Estimated by a model fitted to DFT

zinc-blende SiC, As on C's site next to a vacancy of C by ML-estimated HSE06 (remark: shallow levels aren't counted) -> ε(+1/0) measured down from the conduction band edge 0.13 eV
monoclinic HfO2, first-neighbour pair formed by an interstitial Cu atom and W at a site normally held by Hf by ML-estimated HSE06 (remark: shallow levels aren't counted) -> -1/-2 thermodynamic level below the CBM 0.67 eV
β-Ga2O3, 1NN complex of W at a site normally held by Ga with the Si_O substitutional defect by ML-HSE06 (remark: shallow levels aren't counted) -> +5/+3 transition level relative to the CBM (downward) 2.72 eV
cuprite (Cu2O), N replacing O next to vanadium in an interstitial position by surrogate hybrid DFT (HSE06) (remark: shallow levels aren't counted) -> transition level ε(0/+) measured down from the CBM 0.38 eV